Wherever a method is named below, the value is a machine-learned estimate of what it would give, not a calculation or measurement. Some random noise has been added.

For the pairwise binding energy of the Ti-on-Ga substitution next to a vacancy left by a missing P atom in GaP (remark: all defects neutral), surrogate HSE06 yields 1.37 eV.
[surrogate HSE06] The pairwise binding energy for the nearest-neighbour pair of Sb substituting for O and one Te atom in place of a host O atom in rutile GeO2 (remark: all defects neutral) is 0.1 eV.
The surrogate HSE06 prediction for the defect binding energy (pair and separate parts all uncharged, positive means bound) of SiC (P63mc) containing a single Hf atom replacing Si and Se substituting for C as nearest neighbours is 0.09 eV.
The predicted pair binding energy (neutral charge states, negative if unbound) for a single Au interstitial next to substitutional Na on the Be site in BeO, using surrogate HSE06, is 1.9 eV.
Question: For a defect pair in zinc-blende GaAs with Sc at an interstitial site next to C substituting for As, what is the neutral-state binding energy in surrogate HSE06? Answer: 1.6 eV.
